Estimates from a network trained on simulations for known or invented materials (not simulated directly).

PrPt2 (111)/SnSe (100) [Pnma] stack by ML-r2SCAN+rVV10 (remark: this method failed a lab check) -> work of separation 1.9 J/m²
P63/mmc La(0001) on P-4m2 InGaAs2(001) [zincblende (100)] by ML-r2SCAN+rVV10 (remark: this method failed a lab check) -> work of separation 2.4 J/m²
TaON (100)/Ta2O5 (100) stack by ML-r2SCAN+rVV10 (remark: this method failed a lab check) -> work of separation 2.6 J/m²
P63/mmc Ti(0001) on F-43m ZnSe(110) by ML-r2SCAN+rVV10 (remark: this method failed a lab check) -> work of separation 2.3 J/m²
TbHg (110)/TiC (100) stack, fit 2 by ML-r2SCAN+rVV10 (remark: this method failed a lab check) -> work of separation 2.3 J/m²
Sr3P4 (100)/InGaAs2 (112) [zincblende (110)] stack by ML-r2SCAN+rVV10 (remark: this method failed a lab check) -> work of separation 0.9 J/m²
ScGe (001)/Zn2SnO4 (001) [spinel (100)] stack by ML-r2SCAN+rVV10 (remark: this method failed a lab check) -> work of separation 2.2 J/m²
TiC (100)/Na3OCl (100) stack by ML-r2SCAN+rVV10 (remark: this method failed a lab check) -> work of separation 1.2 J/m²